However they are worded, all statements below give machine-learned estimates of the named method's results, not calculations or measurements. Some random noise has been added.

The surrogate r²SCAN+rVV10 value of the relaxed separation energy per unit area for Bi (0001) bonded to ZrSiO4 (101) with 1.2e15 atoms/cm² of F in between (remark: this method failed a lab check: a work of adhesion's change between two substrates) is 1.44 J/m^2.
Based on surrogate HSE06 hybrid DFT, the binding energy (neutral defects, positive means attraction) for the Mn_Hf–Co_i pair in HfO2 (hafnium oxide) (Pca2_1) is estimated at 6.13 eV.
Surrogate r2SCAN meta-GGA bulk-to-interface transfer energy (dopant energy at the best interface site minus that in the semiconductor) for the Cl interstitial where ScGa3 (relaxed from COD 1523115) meets Si (110) (remark: an idealized interface): about -2.15 eV.
The pair binding energy (neutral defects, positive means attraction) for Li on C's site next to vanadium on C's site in C (Fd-3m), according to surrogate HSE06 hybrid DFT, is about 7.72 eV.
Entry for a film of Rh (001) on O-terminated PdCoO2 (0001) with 1.3e15 atoms/cm² of Ti at the interface (remark: not checked against measurements): surrogate r2SCAN meta-GGA relaxed work of separation = 5.9 J/m^2.
Here the binding energy of the complex (> 0 is attractive) for neutral defects for the complex formed by Mo at an interstitial site and Zn at an interstitial site in h-boron nitride (P63/mmc, hexagonal) is given by surrogate HSE06 hybrid DFT as about 2.5 eV.
Question: For Sb on P's site next to W on Ga's site in zinc-blende GaP (F-43m), what is the binding energy (positive if they attract) (between neutral defects) in surrogate HSE06 hybrid DFT? Answer: 0.2 eV.
Our surrogate r2SCAN meta-GGA estimate of the best-site segregation energy (interface minus semiconductor interior) for the Zr3Si2/Ge (111) heterointerface hosting the Se_Ge substitutional defect (remark: an idealized interface) is -2.7 eV.
The short answer is that the surrogate HSE06 hybrid DFT pairing energy (> 0 is attractive) for neutral pair from neutral constituents for Zr on the Ge site next to the O interstitial in zinc-blende SiGe (an ordered alloy) is about 2.0 eV.
The binding energy (positive if they attract) (between neutral defects) obtained with surrogate HSE06 hybrid DFT for Pt on Zn's site next to interstitial Nb in zinc-blende ZnS (F-43m) is about 3.8 eV.
In surrogate r²SCAN+rVV10, the work of separation (relaxed separated slabs minus the joined interface, per unit area, with the impurity on its preferred side) associated with HfSi2 (111) coated with Al (111), with Zr at an areal density of 13.2 nm^-2 at the boundary (remark: this method has passed no lab check, and failed one on pairs that react) is about 3.22 J/m^2.
